Estimates from a network trained on simulations for known or invented materials

ML-r2SCAN predicts that Sr₂AuBiO₆ (space group P2₁/c) has a specific heat capacity at constant volume cV (T = 298 K) of 0.305 J g⁻¹ K⁻¹.